# Learned estimates of DFT results for possibly hypothetical materials (not first-principles results)

NaAg(NO$_3$)$_2$ (space group #15), (010)-oriented surface, from the bulk band edges by ML-r²SCAN => IP 6.73 eV
TlTmMo$_2$O$_8$ (space group #164), (10$\bar{1}$3)-oriented surface, from the bulk band edges by ML-HSE (remark: 4f levels left out) => IP 8.56 eV
YTiSi$_2$O$_7$ (space group #5), (11$\bar{1}$)-oriented surface, from the bulk band edges by ML-r²SCAN+U => IP 5.27 eV
ordered Y$_2$Te$_{0.5}$S$_{2.5}$ (space group #12), (201)-oriented surface, from the bulk band edges by ML-r²SCAN => IP 5.97 eV
sodium orthophosphate (space group #114), (101)-oriented surface, from the bulk band edges by ML-r²SCAN => IP 4.98 eV
Li4UO5 (space group I4/m), (121) surface, from the bulk band edges by ML-r²SCAN => IP 5.84 eV
Cu$_2$Fe$_2$Si$_4$O$_{13}$ (space group #11), (001)-oriented surface, from the bulk band edges by ML-HSE => IP 8.86 eV
Cs2NaBi (space group P63/mmc), (11-22) surface, from the bulk band edges by ML-HSE => IP 2.40 eV
Li$_6$Sb$_2$O$_7$ (space group #2), (110)-oriented surface, from the bulk band edges by ML-HSE => IP 5.74 eV
RbGaI4 (space group Pnma), (010) surface, from the bulk band edges by ML-r²SCAN+rVV10 => IP 6.49 eV
KPbInMoO$_6$ (space group #146), (10$\bar{1}$1)-oriented surface, from the bulk band edges by ML-r²SCAN => IP 5.49 eV
MnRuSO$_7$ (space group #8), (20$\bar{1}$)-oriented surface, from the bulk band edges by ML-HSE => IP 8.37 eV
SrIn$_2$Se$_4$ (space group #62), (001)-oriented surface, from the bulk band edges by ML-r²SCAN => IP 5.95 eV
GeSeF (space group C2/m), (010) surface, from the bulk band edges by ML-HSE => IP 6.56 eV
ordered SrSe$_{0.8}$S$_{0.2}$ (space group #71), (010)-oriented surface, from the bulk band edges by ML-r²SCAN+rVV10 => IP 4.78 eV
Bi2OSe2 (space group P4/nmm), (201) surface, from the bulk band edges by ML-r²SCAN+rVV10 => IP 5.16 eV
Li3NbS4 (space group Pnma), (101) surface, from the bulk band edges by ML-HSE => IP 6.58 eV
MgZnS2 (space group Pmc21), (010) surface, from the bulk band edges by ML-r²SCAN => IP 6.74 eV
MgMnF$_4$ (space group #36), (010)-oriented surface, from the bulk band edges by ML-HSE => IP 7.75 eV
YTaO$_2$(SeO$_3$)$_2$ (space group #64), (010)-oriented surface, from the bulk band edges by ML-HSE => IP 7.54 eV
CaSe (space group Cmcm), (001) surface, from the bulk band edges by ML-HSE => IP 5.19 eV
NaAg$_3$Ge$_4$Si$_3$S$_{12}$ (space group #161), (01$\bar{1}$2)-oriented surface, from the bulk band edges by ML-HSE => IP 6.31 eV
Y$_2$TeSe$_2$ (space group #71), (101)-oriented surface, from the bulk band edges by ML-HSE => IP 5.74 eV
ordered Rb$_2$Mg$_{0.125}$Hg$_{0.875}$Se$_{1.75}$S$_{0.25}$ (space group #6), (11$\bar{1}$)-oriented surface, from the bulk band edges by ML-HSE => IP 4.41 eV